Surrogate-model predictions

fluorite CeO2, F_O-N_i pair by ML-predicted HSE06 => binding energy of the pair in charge state +3 -0.1 eV
zinc-blende ZnSe (space group F-43m), Mn atom at an interstitial site beside Cl on the Se site by ML-estimated HSE06 => binding energy in the neutral charge state 0.75 eV